Calculated results with some random noise added

crystal & space group & case & method & remark & result \\
\hline
2H-MoS$_{2}$ & - & pair made of interstitial H and F at the S position (H$_{\mathrm{i}}$–F$_{\mathrm{S}}$) & approximate HSE & - & transition level ε(−1/0) measured from the VBM 1.37 eV \\
wurtzite BeO & - & pair made of interstitial H and a missing O atom (H$_{\mathrm{i}}$–v$_{\mathrm{O}}$) & approximate HSE & the atom fills the vacancy & transition level ε(+1/+3) measured from the VBM 1.69 eV \\
rutile TiO$_{2}$ & - & pair made of interstitial H and Ga at the Ti position (H$_{\mathrm{i}}$–Ga$_{\mathrm{Ti}}$) & approximate HSE & sensitive to the host's soft mode & transition level ε(−1/0) measured from the VBM 3.2 eV \\
fluorite CaF$_{2}$ & - & pair made of Na at the Ca position and Na at the Ca position (Na$_{\mathrm{Ca}}$–Na$_{\mathrm{Ca}}$) & approximate HSE & - & transition level ε(−1/0) measured from the VBM 1 eV \\
monoclinic HfO$_{2}$ & P2$_{1}$/c, no. 14 & pair made of interstitial H and C at the O position (H$_{\mathrm{i}}$–C$_{\mathrm{O}}$) & approximate HSE & - & transition level ε(−3/−1) measured from the VBM 5.54 eV \\
cubic Y$_{2}$O$_{3}$ & Ia-3, no. 206 & pair made of N at the O position and Hf at the Y position (N$_{\mathrm{O}}$–Hf$_{\mathrm{Y}}$) & approximate HSE & - & transition level ε(0/+1) measured from the VBM 1.93 eV \\
zinc-blende CdTe & - & pair made of a missing Cd atom and P at the Te position (v$_{\mathrm{Cd}}$–P$_{\mathrm{Te}}$) & approximate HSE & the host may rearrange around P_Te–v_Cd(-1); P_Te–v_Cd can rearrange into a lower defect & transition level ε(−2/−1) measured from the VBM 0.65 eV \\
α-GaN & - & pair made of a missing N atom and In at the Ga position (v$_{\mathrm{N}}$–In$_{\mathrm{Ga}}$) & approximate HSE & - & transition level ε(+2/+3) measured from the VBM 0.12 eV \\
h-BN & P6$_{3}$/mmc, no. 194 & pair made of a missing N atom and C at the N position (v$_{\mathrm{N}}$–C$_{\mathrm{N}}$) & approximate HSE & C_N–v_N(+2) has rearranged away from the named sites & transition level ε(+1/+2) measured from the VBM 0.37 eV \\
InGaZnO4 & P2/m & Al on Ga's site next to a vacancy of O, an ordered alloy & approximate HSE & - & transition level ε(0/+2) measured from the VBM 2.61 eV \\
2H-WS$_{2}$ & P6$_{3}$/mmc, no. 194 & tungsten–sulfur divacancy (v$_{\mathrm{W}}$–v$_{\mathrm{S}}$) & approximate HSE & a lower state of v_S–v_W(-1) may be missing & transition level ε(−1/0) measured from the VBM 0.75 eV \\
cubic Sc$_{2}$O$_{3}$ & - & oxygen divacancy (v$_{\mathrm{O}}$–v$_{\mathrm{O}}$) & approximate HSE & - & transition level ε(−1/0) measured from the VBM 4.98 eV \\
4H-SiC & - & pair made of a native C interstitial and vanadium at the Si position & approximate HSE & - & transition level ε(+2/+3) measured from the VBM -0.23 eV \\
hexagonal La2O3 & P-3m1 & N on O's site next to N on O's site & approximate HSE & N_O–N_O(+4) may not be converged; a level of N_O–N_O may be missing & transition level ε(+3/+4) measured from the VBM 2.01 eV \\
monoclinic ZrO$_{2}$ & - & pair made of Ta at the Zr position and La at the Zr position (Ta$_{\mathrm{Zr}}$–La$_{\mathrm{Zr}}$) & approximate HSE & - & transition level ε(0/+1) measured from the VBM 0.94 eV \\
c-Si & - & pair made of a substitutional Sb dopant and a substitutional Au dopant (Sb$_{\mathrm{Si}}$–Au$_{\mathrm{Si}}$) & approximate HSE & at or just beyond a band edge in HSE06 & transition level ε(−2/−1) measured from the VBM 1.42 eV \\
ordered Hf$_{0.5}$Zr$_{0.5}$O$_{2}$ & Pc, no. 7 & N at the O position (N$_{\mathrm{O}}$), ordered alloy structure & approximate HSE & - & transition level ε(+2/+3) measured from the VBM 1.58 eV \\
rutile SnO2 & P42/mnm & Ga on Sn's site next to Ga on Sn's site & approximate HSE & the host may rearrange around Ga_Sn–Ga_Sn(+1) & transition level ε(0/+1) measured from the VBM 0.2 eV \\
wurtzite AlN & - & pair made of Sc at the Al position and Hf at the Al position (Sc$_{\mathrm{Al}}$–Hf$_{\mathrm{Al}}$) & approximate HSE & - & transition level ε(−1/0) measured from the VBM 4.89 eV \\
corundum (Al$_{2}$O$_{3}$) & - & pair made of N at the O position and Mg at the Al position (N$_{\mathrm{O}}$–Mg$_{\mathrm{Al}}$) & approximate HSE & Mg_Al–N_O(+4) can rearrange into a lower defect; Mg_Al–N_O(+4) may not be converged & transition level ε(+3/+4) measured from the VBM -0.03 eV \\
rhombohedral LaAlO$_{3}$ & - & pair made of N at the O position and Ca at the La position (N$_{\mathrm{O}}$–Ca$_{\mathrm{La}}$) & approximate HSE & the host may rearrange around Ca_La–N_O(+1) & transition level ε(−1/+1) measured from the VBM 1.89 eV \\
β-Ga$_{2}$O$_{3}$ & C2/m, no. 12 & pair made of interstitial Li and S at the O position (Li$_{\mathrm{i}}$–S$_{\mathrm{O}}$) & approximate HSE & S_O–Li_i(+5) may not be converged & transition level ε(+3/+5) measured from the VBM 0.86 eV \\
alpha-quartz SiO$_{2}$ & P3$_{2}$21, no. 154 & pair made of a native O interstitial and C at the Si position (O$_{\mathrm{i}}$–C$_{\mathrm{Si}}$) & approximate HSE & the host may rearrange around C_Si–O_i(+2) & transition level ε(+1/+2) measured from the VBM 0.66 eV \\
tetragonal SrTiO$_{3}$ & - & pair made of Mg at the Ti position and Al at the Ti position (Mg$_{\mathrm{Ti}}$–Al$_{\mathrm{Ti}}$) & approximate HSE & sensitive to the host's soft mode; the perfect host can distort, which the reference lacks & transition level ε(−3/−1) measured from the VBM 1.04 eV \\
zinc-blende InP & F-43m & P on In's site & approximate HSE & - & transition level ε(+1/+2) measured from the VBM 0.66 eV \\
beta-Si3N4 & P63/m & vacancy of N next to a vacancy of Si & approximate HSE & - & transition level ε(0/+1) measured from the VBM 0.94 eV \\
cubic In$_{2}$O$_{3}$ & - & pair made of Ga at the In position and C at the O position (Ga$_{\mathrm{In}}$–C$_{\mathrm{O}}$) & approximate HSE & - & transition level ε(+2/+3) measured from the VBM 2.02 eV \\
2H-WSe$_{2}$ & P6$_{3}$/mmc, no. 194 & pair made of a missing W atom and Re at the W position (v$_{\mathrm{W}}$–Re$_{\mathrm{W}}$) & approximate HSE & at or just beyond a band edge in HSE06 & transition level ε(−3/−2) measured from the VBM 1.47 eV \\
zircon-type HfSiO$_{4}$ & - & pair made of N at the O position and N at the O position (N$_{\mathrm{O}}$–N$_{\mathrm{O}}$) & approximate HSE & - & transition level ε(+1/+2) measured from the VBM 1.7 eV \\
cubic diamond (C) & - & Al–vacancy pair (v$_{\mathrm{C}}$–Al$_{\mathrm{C}}$) & approximate HSE & Al_C–v_C(-3) may not be converged & transition level ε(−3/−2) measured from the VBM 3.65 eV \\
cubic GaAs & - & pair made of a missing Ga atom and O at the As position (v$_{\mathrm{Ga}}$–O$_{\mathrm{As}}$) & approximate HSE & - & transition level ε(−2/−1) measured from the VBM 0.25 eV \\
MgO & Fm-3m & vacancy of Mg next to a vacancy of O & approximate HSE & - & transition level ε(−1/0) measured from the VBM 3.48 eV \\